Surrogate-model predictions for materials that may not exist (not simulated directly)

At the ML-r²SCAN level, Cu2 Ge1 Hg1 S4 (space group No. 121) (at 300 K) shows a lattice thermal conductivity without isotope scattering of 1.76 W/(m·K).

According to ML-r²SCAN, Na17 Rh11 Sn1 (space group No. 8) has a Drude plasma energy ħΩ_p of 2.34 eV.

At the ML-DD-RSH-CAM with spin-orbit coupling level, O3 Si1 (space group No. 26) shows a predicted electronic band gap of 8.90 eV.

At the ML-r²SCAN level, Ba7 O48 Sc1 Ta16 (space group No. 15) shows a modulus of rigidity (G) of 43.4 GPa.

At the ML-HSE06 level, Ag3 Ga20 S32 Sr1 (space group No. 121) shows an enthalpy of formation of -0.79 eV/atom.

At the ML-r²SCAN level, TiNi3Ge2 (space group P4/mmm) shows an enthalpy of formation of -0.33 eV/atom.

At the ML-r²SCAN level, glassy Si–W–Al–O (15.9 at.% Si, 10.4 at.% W, 4.3 at.% Al and 69.4 at.% O) (remark: a learned potential made the glass) shows a static k value of 5.57.

At the ML-r²SCAN level, Nb3 O6 Zr1 (space group No. 11) shows a modulus of rigidity (G) of 95 GPa.

According to ML-r2SCAN with HSE06 band edges, HfRu on AlGaN2(0001) (remark: this method failed a lab check) has a φBn of 1.36 eV.

At the ML-r²SCAN level, Rh3Cr on amorphous HfO2 with 2 O/nm² between them (remark: a learned potential made the glass; this method failed a lab check) shows a metal gate effective work function of 4.73 eV.

According to ML-r2SCAN+D4, Se5 Sr3 Zr1 (space group No. 62) has a K0 of 44.6 GPa.

At the ML-r2SCAN+rVV10 level, Br9 C14 Cl2 N1 O1 (space group No. 11) shows an electron effective mass of 3.2 m0.

According to ML-r2SCAN+rVV10 with HSE06 band edges, a Ca_{S} center in Nb2 S9 (space group No. 2) (in the growth that favours it most) (remark: further charges may be stable) has a formation energy with the Fermi level at midgap of 1.90 eV.

At the ML-r2SCAN+rVV10 level, non-crystalline aluminum gallium boron titanium oxide (Al0.34Ga0.27B0.22Ti0.17O1.585) (remark: a learned potential made the glass) shows a density of 3.55 g/cm^3.

At the ML-r²SCAN level, a neutral As vacancy in TaAsSi (space group P4/nmm) (As-rich) shows a defect formation enthalpy ΔHf of 2.23 eV.

According to ML-r²SCAN, YVS2O2 (space group P-6) has a K0 of 79 GPa.